Estimates for ideal, clean interfaces

At the ML-r²SCAN+rVV10 level, Pt (111) on top of B-ended aluminium diboride-structured TaB2 (0001) (remark: this method has passed no lab check, and failed one on pairs that react) shows an ideal work of separation of 3.69 J/m2.

At the ML-r²SCAN+rVV10 level, Cs (110) on a NaO (10-10) substrate (remark: this method failed a lab check: work of separation) shows an ideal work of separation of 0.6 J/m2.

According to ML-r²SCAN+rVV10, Cr3Si (100) on a BaF2 (111) substrate (remark: this method failed a lab check: work of separation) has an ideal work of separation of 0.76 J/m2.

At the ML-r²SCAN+rVV10 level, ScNiBi (110) on a CuRhO2 (10-14) substrate shows an ideal work of separation of 2.76 J/m2.

At the ML-r²SCAN+rVV10 level, Cmmm BiTi8O7(010) on I4/mcm CuAl2(101) shows an ideal work of separation of 1.53 J/m2.

According to ML-r²SCAN+rVV10, HfIr3 (100) on an YGe (111) substrate has an ideal work of separation of 4.59 J/m2.

According to ML-r²SCAN+rVV10, Pt6Si5 (001) on a CaPtO3 (001) substrate (remark: this method failed a lab check: work of separation) has an ideal work of separation of 2.43 J/m2.

According to ML-r²SCAN+rVV10, LiH (100) on a FeGa3 (001) substrate has an ideal work of separation of 0.67 J/m2.

According to ML-r²SCAN+rVV10, InF3 (10-14) on a GdAlO3 (100) substrate has an ideal work of separation of 3.11 J/m2.

According to ML-r²SCAN+rVV10, TiS3 (101) on a Sr3P2O8 (01-15) substrate has an ideal work of separation of 0.45 J/m2.

At the ML-r²SCAN+rVV10 level, K(110) on TiSi2(010) (C54 structure) (remark: this method has passed no lab check, and failed one on pairs that react) shows an ideal work of separation of 1.14 J/m2.

At the ML-r²SCAN+rVV10 level, LaMg3 (110) on a Cu2GeS3 (010) substrate (remark: this method failed a lab check: work of separation) shows an ideal work of separation of 2.16 J/m2.